Machine-learning estimates, not calculations

{"compound": "α-gallium(III) nitride", "system": "Cl–Zn complex (Cl_N–Zn_Ga)", "method": "estimated HSE06", "binding energy Eb for Fermi level in the middle of the gap (positive means attraction) [eV]": 1.54}
{"compound": "wurtzite aluminum nitride", "space_group": "P63mc", "system": "O–O complex (O_N–O_N)", "method": "ML-HSE06", "binding energy Eb for O_N′ + O_N′ -> (O_N–O_N)′′ (positive means attraction) [eV]": 0.33}
{"compound": "m-hafnia", "system": "B–Cu complex (B_Hf–Cu_i)", "method": "surrogate HSE06", "binding energy Eb for B_Hf′ + Cu_i′ -> (B_Hf–Cu_i)′′ (positive means attraction) [eV]": 1.98}
{"compound": "3C-silicon carbide", "space_group": "F-43m", "system": "N–Sn complex (N_C–Sn_Si)", "method": "surrogate HSE06", "binding energy Eb for Fermi level in the middle of the gap (positive means attraction) [eV]": 0.1}
{"compound": "monoclinic gallium(III) oxide", "system": "Ge–Be complex (Ge_Ga–Be_i)", "method": "ML-HSE06", "binding energy Eb for Ge_Ga^• + Be_i^× -> (Ge_Ga–Be_i)^• (positive means attraction) [eV]": 0.24}